Surrogate-model predictions

[estimated r2SCAN+rVV10] P6/mmm LaGa2(10-11) on Im-3m Mo(110): work of separation (WoS) = 3.12 J m⁻²
[estimated r2SCAN+rVV10] cubic V3Si(100)/hexagonal NbAu2(11-20): work of separation (WoS) = 3.85 J m⁻²
[estimated r2SCAN+rVV10] orthorhombic Fe3Al2Si4(010)/hexagonal La(0001): work of separation (WoS) = 2.9 J m⁻²
[estimated r2SCAN+rVV10] monoclinic TaSe3(10-1)/hexagonal InN(0001)A (remark: this method failed a lab check: work of separation): work of separation (WoS) = 0.77 J m⁻²
[estimated r2SCAN+rVV10] hexagonal MoTe2(0001)/rhombohedral LiCoO2(0001): work of separation (WoS) = 0.41 J m⁻²
[estimated r2SCAN+rVV10] cubic Ir(110)/cubic PdCu3(110): work of separation (WoS) = 5.38 J m⁻²
[estimated r2SCAN+rVV10] Fm-3m Pt(111) on P6/mmm YB2(10-10): work of separation (WoS) = 6.14 J m⁻²
[estimated r2SCAN+rVV10] orthorhombic HfSi(110)/fcc Rh(100): work of separation (WoS) = 5.18 J m⁻²
[estimated r2SCAN+rVV10] α-V2C(110)/ZrSi2-type HfGe2(010): work of separation (WoS) = 4.13 J m⁻²
[estimated r2SCAN+rVV10] tetragonal CdZnTe2(112) [zincblende (110)]/cubic KCl(110): work of separation (WoS) = 0.49 J m⁻²
[estimated r2SCAN+rVV10] hexagonal NbN(10-10)/chalcopyrite MgGeP2(101) (remark: this method failed a lab check: work of separation): work of separation (WoS) = 1.18 J m⁻²
[estimated r2SCAN+rVV10] ScB2(10−11) (aluminium diboride type)/Al(111) interface (remark: this method has passed no lab check, and failed one on pairs that react): interfacial cleavage energy = 2.32 J m⁻²